Estimates for ideal, clean interfaces

Within ML-predicted r2SCAN+rVV10, a CsCl-type HoHg(100)/β-W(111) stack is found to have an interfacial work of separation of 3.97 J/m^2.
Within ML-predicted r2SCAN+rVV10, Pm-3m FeNi3(100) on Pm-3n W(100) is found to have an interfacial work of separation of 6 J/m^2.
a hexagonal PdTe(101̄0)/hexagonal Re(101̄0) stack was studied in ML-predicted r2SCAN+rVV10, where its interfacial work of separation equals 2.8 J/m^2.
Within ML-predicted r2SCAN+rVV10, a hexagonal Hf(101̄1)/hexagonal Cd(101̄1) stack is found to have an interfacial work of separation of 2.97 J/m^2.
a zinc-blende AlSb(110)/orthorhombic LaAsTe(101) stack was studied in ML-predicted r2SCAN+rVV10, where its interfacial work of separation equals 0.39 J/m^2.
a CsCl-type TbZn(100)/cubic LaRu₂(100) stack was studied in ML-predicted r2SCAN+rVV10, where its interfacial work of separation equals 3.47 J/m^2.
Within ML-predicted r2SCAN+rVV10, a rhombohedral Ti₈C₅(011̄2)/B₂₇-TiB(001) stack is found to have an interfacial work of separation of 5.47 J/m^2.
Within ML-predicted r2SCAN+rVV10, Ir(001) on top of TaSi₂(0001) (remark: this method has passed no lab check, and failed one on pairs that react) is found to have an interfacial work of separation of 5.74 J/m^2.
a rock-salt KI(100)/orthorhombic GeSe(001) stack was studied in ML-predicted r2SCAN+rVV10, where its interfacial work of separation equals 0.21 J/m^2.
a MAX-phase Zr₂InN(101̄0)/orthorhombic HfSi₂(021) stack was studied in ML-predicted r2SCAN+rVV10, where its interfacial work of separation equals 1.91 J/m^2.
a cubic LuMg(110)/oP₁₀-CrB₄(101) stack was studied in ML-predicted r2SCAN+rVV10, where its interfacial work of separation equals 3.23 J/m^2.
a hexagonal AuSn(101̄0)/trigonal BaMg₂P₂(0001) stack was studied in ML-predicted r2SCAN+rVV10 (remark: this method failed a lab check: work of separation), where its interfacial work of separation equals 0.91 J/m^2.
Within ML-predicted r2SCAN+rVV10, an orthorhombic HfSi(110)/tetragonal Hf₃Ge(110) stack is found to have an interfacial work of separation of 4.04 J/m^2.
Within ML-predicted r2SCAN+rVV10, a cubic RbCl(100)/rock-salt LiH(100) stack is found to have an interfacial work of separation of 0.17 J/m^2.
a rutile RuO₂(110)/zinc-blende ZnTe(100) stack was studied in ML-predicted r2SCAN+rVV10 (remark: this method failed a lab check: work of separation), where its interfacial work of separation equals 0.97 J/m^2.
P63/mmc Ta3AlC2(0001) on P63/mmc Ru(10-10) was studied in ML-predicted r2SCAN+rVV10, where its interfacial work of separation equals 6.23 J/m^2.